Machine-learning estimates, not calculations

{"formula": "Fm-3m Na2S(111) on P-3m1 BaMg2As2(0001)", "xc": "estimated r2SCAN+rVV10", "ideal work of separation [J/m²]": 1}
{"formula": "CuI(110) (F-43m)/Cu2SiS3(010) (Cc) interface", "xc": "estimated r2SCAN+rVV10", "ideal work of separation [J/m²]": 0.2}
{"formula": "CuAu3(111) (Pm-3m)/Bi2MoO6(120) (Pca21) interface", "xc": "estimated r2SCAN+rVV10", "remark": "this method failed a lab check: work of separation", "ideal work of separation [J/m²]": 0.8}
{"formula": "CaZrO3(100) (Pnma)/ZrOS(110) (P213) interface", "xc": "estimated r2SCAN+rVV10", "ideal work of separation [J/m²]": 2}
{"formula": "Y(0001) on LiYF4(101) (scheelite structure)", "xc": "estimated r2SCAN+rVV10", "remark": "this method failed a lab check: a work of adhesion's change between two substrates", "ideal work of separation [J/m²]": 0.9}
{"formula": "FeNi3(111) (Pm-3m)/LaS(100) (Fm-3m) interface", "xc": "estimated r2SCAN+rVV10", "ideal work of separation [J/m²]": 2.2}
{"formula": "Sn(100) (I41/amd)/CdCl2(0001) (R-3m) interface", "xc": "estimated r2SCAN+rVV10", "remark": "this method failed a lab check: work of separation", "ideal work of separation [J/m²]": 0.3}
{"formula": "IrGe(001) (Pnma)/Ti5Te4(110) (I4/m) interface", "xc": "estimated r2SCAN+rVV10", "ideal work of separation [J/m²]": 1.5}
{"formula": "LaRh2(111) (Fd-3m)/OsAs2(010) (Pnnm) interface", "xc": "estimated r2SCAN+rVV10", "remark": "this method failed a lab check: work of separation", "ideal work of separation [J/m²]": 2.5}
{"formula": "Au(110) (Fm-3m)/Cs2TeCl6(110) (Fm-3m) interface", "xc": "estimated r2SCAN+rVV10", "remark": "this method failed a lab check: work of separation", "ideal work of separation [J/m²]": 0.4}
{"formula": "LaMg2(100) (Fd-3m)/NbPd3(001) (I4/mmm) interface", "xc": "estimated r2SCAN+rVV10", "ideal work of separation [J/m²]": 3}
{"formula": "CdS(110) (F-43m)/SrP(10-10) (P-62m) interface", "xc": "estimated r2SCAN+rVV10", "ideal work of separation [J/m²]": 1}
{"formula": "Hf3Si2(111) (P4/mbm)/CuTe(001) (Pmmn) interface", "xc": "estimated r2SCAN+rVV10", "ideal work of separation [J/m²]": 1.8}
{"formula": "Cmcm Nb2B3(111) on P42/mnm CrO2(100)", "xc": "estimated r2SCAN+rVV10", "ideal work of separation [J/m²]": 2.5}
{"formula": "I-43d Y2C3(110) on Fm-3m SrF2(110)", "xc": "estimated r2SCAN+rVV10", "remark": "this method failed a lab check: work of separation", "ideal work of separation [J/m²]": 1.4}
{"formula": "interface between Mg(0001) and MoSi2(110) (molybdenum disilicide type)", "xc": "estimated r2SCAN+rVV10", "remark": "this method has passed no lab check, and failed one on pairs that react", "ideal work of separation [J/m²]": 2}